Estimated by a model fitted to DFT

compound & method & W_sep [J/m²] \\
\hline
tetragonal W5Si3(100) on a tetragonal TaMoN(001) substrate & ML-r²SCAN+rVV10 & 1.9 \\